Machine-learning estimates (not first-principles results).

Calculations on the Al₀.₇₅Ga₀.₂₅As₀.₉₃₇₅P₀.₀₆₂₅/Al₀.₉₃₇₅In₀.₀₆₂₅P heterojunction, pseudomorphic on GaAs(001) with ML-HSE06 + SOC (remark: this method failed a lab check) yield an electron barrier from the first layer into the second of -0.48 eV.
With ML-HSE06 + SOC, we obtain for the tin/Ge₀.₃₇₅Si₀.₆₂₅ heterojunction, pseudomorphic on Si₀.₇₅Ge₀.₂₅(001) (remark: this method failed a lab check) an electron barrier from the first layer into the second of -0.09 eV.
Calculations on the Al₀.₀₆₂₅Ga₀.₉₃₇₅As₀.₇₅P₀.₂₅/Al₀.₈₁₂₅Ga₀.₁₈₇₅As₀.₇₅P₀.₂₅ heterojunction, pseudomorphic on GaP₀.₉₃₇₅Sb₀.₀₆₂₅(001) with ML-HSE06 + SOC (remark: this method failed a lab check) yield an electron barrier from the first layer into the second of -0.40 eV.
With ML-HSE06 + SOC, we obtain for the zinc selenide/ZnSe₀.₈₇₅S₀.₁₂₅ heterojunction, pseudomorphic on InP(001) (remark: this method failed a lab check) an electron barrier from the first layer into the second of 0.01 eV.
With ML-HSE06 + SOC, we obtain for the In₀.₉₃₇₅Al₀.₀₆₂₅As₀.₈₇₅Sb₀.₁₂₅/gallium antimonide heterojunction, pseudomorphic on In₀.₃₁₂₅Al₀.₃₇₅Ga₀.₃₁₂₅As₀.₆₈₇₅Sb₀.₃₁₂₅(001) (remark: this method failed a lab check) an electron barrier from the first layer into the second of 0.94 eV.
With ML-HSE06 + SOC, we obtain for the AlSb₀.₇₅As₀.₂₅/ZnTe₀.₅₆₂₅Se₀.₄₃₇₅ heterojunction, pseudomorphic on InP₀.₆₂₅Sb₀.₃₇₅(001) (remark: this method failed a lab check) an electron barrier from the first layer into the second of -0.27 eV.
With ML-HSE06 + SOC, we obtain for the InP₀.₈₁₂₅As₀.₁₈₇₅/cadmium selenide heterojunction, pseudomorphic on GaSb(001) (remark: this method failed a lab check) an electron barrier from the first layer into the second of -0.06 eV.
Calculations on the Ge₀.₆₈₇₅Si₀.₃₁₂₅/Ge₀.₂₅Si₀.₇₅ heterojunction, pseudomorphic on Si(001) with ML-HSE06 + SOC (remark: this method failed a lab check) yield an electron barrier from the first layer into the second of -0.17 eV.
With ML-HSE06 + SOC, we obtain for the Ga₀.₇₅In₀.₂₅N/Ga₀.₉₃₇₅Al₀.₀₆₂₅N heterojunction, pseudomorphic on GaN(0001) (remark: this method failed a lab check) an electron barrier from the first layer into the second of 0.74 eV.
With ML-HSE06 + SOC, we obtain for the In₀.₁₈₇₅Al₀.₈₁₂₅As₀.₅P₀.₅/Ga₀.₅₆₂₅In₀.₄₃₇₅P heterojunction, pseudomorphic on GaAs(001) (remark: this method failed a lab check) an electron barrier from the first layer into the second of 0.13 eV.
With ML-HSE06 + SOC, we obtain for the Al₀.₅₆₂₅Ga₀.₄₃₇₅As₀.₈₁₂₅P₀.₁₈₇₅/In₀.₄₃₇₅Ga₀.₅₆₂₅As₀.₈₁₂₅P₀.₁₈₇₅ heterojunction, pseudomorphic on GaAs(001) (remark: this method failed a lab check) an electron barrier from the first layer into the second of -0.49 eV.
With ML-HSE06 + SOC, we obtain for the Cd₀.₈₁₂₅Zn₀.₁₈₇₅Se/In₀.₁₈₇₅Al₀.₃₁₂₅Ga₀.₅P heterojunction, pseudomorphic on GaAs(001) (remark: this method failed a lab check) an electron barrier from the first layer into the second of 0.70 eV.
With ML-HSE06 + SOC, we obtain for the In₀.₃₁₂₅Al₀.₀₆₂₅Ga₀.₆₂₅As₀.₈₁₂₅Sb₀.₁₈₇₅/Ga₀.₆₈₇₅Al₀.₃₁₂₅As heterojunction, pseudomorphic on InP(110) (remark: this method failed a lab check) an electron barrier from the first layer into the second of 0.14 eV.
With ML-HSE06 + SOC, we obtain for In0.125Ga0.875N/In0.125Al0.5625Ga0.3125N on GaN(0001) (remark: this method failed a lab check) an electron barrier from the first layer into the second of 0.62 eV.
Calculations on the gallium arsenide/MgSe₀.₁₈₇₅S₀.₈₁₂₅ heterojunction, pseudomorphic on GaAs₀.₈₇₅Sb₀.₁₂₅(001) with ML-HSE06 + SOC (remark: this method failed a lab check) yield an electron barrier from the first layer into the second of 0.58 eV.
Calculations on the Hg₀.₄₃₇₅Zn₀.₅₆₂₅S₀.₅Se₀.₅/Al₀.₅₆₂₅In₀.₄₃₇₅As heterojunction, pseudomorphic on InP(001) with ML-HSE06 + SOC (remark: this method failed a lab check) yield an electron barrier from the first layer into the second of 0.77 eV.
With ML-HSE06 + SOC, we obtain for the In₀.₀₆₂₅Al₀.₉₃₇₅As₀.₆₈₇₅P₀.₃₁₂₅/Ge₀.₆₂₅Si₀.₃₇₅ heterojunction, pseudomorphic on GaAs(110) (remark: this method failed a lab check) an electron barrier from the first layer into the second of -0.04 eV.
With ML-HSE06 + SOC, we obtain for the Zn₀.₅Hg₀.₅Te/Cd₀.₃₇₅Hg₀.₆₂₅S heterojunction, pseudomorphic on MgTe(110) (remark: this method failed a lab check) an electron barrier from the first layer into the second of -0.92 eV.
Calculations on the GaSb₀.₆₈₇₅As₀.₃₁₂₅/Hg₀.₅Zn₀.₅Se heterojunction, pseudomorphic on InP(001) with ML-HSE06 + SOC (remark: this method failed a lab check) yield an electron barrier from the first layer into the second of -0.80 eV.
Calculations on the Ge₀.₉₀₆₂₅Si₀.₀₉₃₇₅/ZnTe₀.₁₈₇₅S₀.₈₁₂₅ heterojunction, pseudomorphic on Si₀.₂₅Ge₀.₇₅(001) with ML-HSE06 + SOC (remark: this method failed a lab check) yield an electron barrier from the first layer into the second of 0.03 eV.
With ML-HSE06 + SOC, we obtain for ZnO/In0.375Al0.625N on In0.045Ga0.955N(0001) (remark: this method failed a lab check) an electron barrier from the first layer into the second of 0.02 eV.
Calculations on MgSe0.875Te0.125/In0.75Ga0.25As on InP(001) with ML-HSE06 + SOC (remark: this method failed a lab check) yield an electron barrier from the first layer into the second of -1.17 eV.
With ML-HSE06 + SOC, we obtain for the Al₀.₅₆₂₅In₀.₄₃₇₅As/Al₀.₃₁₂₅In₀.₆₈₇₅As heterojunction, pseudomorphic on InP(001) (remark: this method failed a lab check) an electron barrier from the first layer into the second of -0.34 eV.
Calculations on the InP₀.₈₁₂₅As₀.₁₈₇₅/GaP₀.₉₃₇₅As₀.₀₆₂₅ heterojunction, pseudomorphic on GaAs(001) with ML-HSE06 + SOC (remark: this method failed a lab check) yield an electron barrier from the first layer into the second of 0.29 eV.
With ML-HSE06 + SOC, we obtain for the Cd₀.₉₃₇₅Hg₀.₀₆₂₅S/In₀.₀₆₂₅Al₀.₃₁₂₅Ga₀.₆₂₅As₀.₁₂₅Sb₀.₈₇₅ heterojunction, pseudomorphic on In₀.₃₇₅Al₀.₆₂₅As(001) (remark: this method failed a lab check) an electron barrier from the first layer into the second of 0.95 eV.
With ML-HSE06 + SOC, we obtain for the Al₀.₆₈₇₅Ga₀.₃₁₂₅P₀.₆₂₅Sb₀.₃₇₅/gallium phosphide heterojunction, pseudomorphic on AlAs(001) (remark: this method failed a lab check) an electron barrier from the first layer into the second of -0.12 eV.
Calculations on the Ga₀.₆₈₇₅Al₀.₃₁₂₅N/Ga₀.₇₅In₀.₂₅N heterojunction, pseudomorphic on GaN(0001) with ML-HSE06 + SOC (remark: this method failed a lab check) yield an electron barrier from the first layer into the second of -1.03 eV.
With ML-HSE06 + SOC, we obtain for the Al₀.₅In₀.₅P/AlP₀.₃₁₂₅As₀.₆₈₇₅ heterojunction, pseudomorphic on GaAs(001) (remark: this method failed a lab check) an electron barrier from the first layer into the second of -0.15 eV.
Calculations on the InP₀.₃₁₂₅As₀.₆₈₇₅/Ga₀.₅Al₀.₅Sb heterojunction, pseudomorphic on InP(001) with ML-HSE06 + SOC (remark: this method failed a lab check) yield an electron barrier from the first layer into the second of 0.91 eV.
Calculations on In0.3125Ga0.6875P/InAs0.3125P0.6875 on InAs0.25P0.75(001) with ML-HSE06 + SOC (remark: this method failed a lab check) yield an electron barrier from the first layer into the second of -0.28 eV.
With ML-HSE06 + SOC, we obtain for the In₀.₆₂₅Al₀.₁₈₇₅Ga₀.₁₈₇₅As/gallium arsenide heterojunction, pseudomorphic on ZnSe₀.₇₅Te₀.₂₅(110) (remark: this method failed a lab check) an electron barrier from the first layer into the second of 0.03 eV.
Calculations on the cadmium telluride/germanium heterojunction, pseudomorphic on CdTe(110) with ML-HSE06 + SOC (remark: this method failed a lab check) yield an electron barrier from the first layer into the second of -1.35 eV.